Output of a DFT surrogate for possibly hypothetical materials (not simulated directly).

With ML-r2SCAN+rVV10 and r2SCAN, we obtain for O2P [P21] a highest piezoelectric harvester figure of merit of 1.03 GPa.

With ML-DFT (r2SCAN), we obtain for rhombohedral ZnIrNi2Sc4 [#166] a ħω_p (max) of 4.23 eV.

With ML-r2SCAN+rVV10, we obtain for rhombohedral SnPbTe2 [#160] a F_vib(298 K) of -84 meV per atom.

Calculations on orthorhombic Au2Mo4NbTaC2 [#25] with ML-DFT (r2SCAN) yield a spin polarization P of the electric current of -1 %.

Calculations on monoclinic Sn2Ag3Ba2 [#12] with ML-DFT (r2SCAN) yield a −ε′/ε″ (633 nm) of 0.09.

With ML-r2SCAN shifted to the HSE06 gap, we obtain for hexagonal CaNaP3O9 [#188] a direct absorption onset at α = 1 μm⁻¹ of 8.21 eV.

With ML-hybrid DFT (HSE06), we obtain for Fr2BiInCl6 [Fm-3m] a predicted lowest direct energy gap with spin–orbit effects of 0.90 eV.

With ML-DFT (r2SCAN), we obtain for monoclinic PuNp2Ba3O9 [#12] a valence band DOS mass of 8.6 m_e.

Calculations on YGa2 on O-terminated diamond(111) with ML-r2SCAN with HSE06 band edges (remark: this method failed a lab check) yield a Φ_Bp of 1.37 eV.

Calculations on triclinic SiAg3C2F15 [#2] with ML-DFT (r2SCAN) yield a predicted change in band gap per unit volumetric strain of -0.21 eV.

With ML-r2SCAN+rVV10, we obtain for tetragonal AmRbTe4 [#125] a Poisson ratio of 0.251.

Calculations on monoclinic GaInZnAs2S [#8] (for T = 300 K) with ML-DFT (r2SCAN) yield a frequency at 50% cumulative lattice thermal conductivity of 39.0 cm-1.